Output of a DFT surrogate.

We ran an ML model of a dielectric-dependent hybrid + spin-orbit coupling on the interface of PbZr0.25Hf0.75O3 with Ba0.5Pb0.5Hf0.5Ti0.5O3 on a (001) NdScO3 substrate (remark: this method failed a lab check) and found that its valence band offset of PbZr0.25Hf0.75O3 with respect to Ba0.5Pb0.5Hf0.5Ti0.5O3 is 0.3 eV. We ran an ML model of a dielectric-dependent hybrid + spin-orbit coupling on β-Al0.25In0.25Ga1.5O3/β-Al1.25Ga0.75O3 on β-Ga2O3(001) (remark: this method failed a lab check) and found that its valence band offset of β-Al0.25In0.25Ga1.5O3 with respect to β-Al1.25Ga0.75O3 is 0.2 eV. When the interface of Sr0.5Pb0.5Zr0.75Ti0.25O3 with LaLuO3 on a (001) Ba0.5Pb0.5Sn0.5Ti0.5O3 substrate is calculated with an ML model of a dielectric-dependent hybrid + spin-orbit coupling (remark: this method failed a lab check), the valence band offset of Sr0.5Pb0.5Zr0.75Ti0.25O3 with respect to LaLuO3 is 0.3 eV. When the interface of β-Al1.5Ga0.5O3 with β-Ga2O3 on a (001) β-Al1.25In0.5Ga0.25O3 substrate is calculated with an ML model of a dielectric-dependent hybrid + spin-orbit coupling (remark: this method failed a lab check), the valence band offset of β-Al1.5Ga0.5O3 with respect to β-Ga2O3 is -0.3 eV.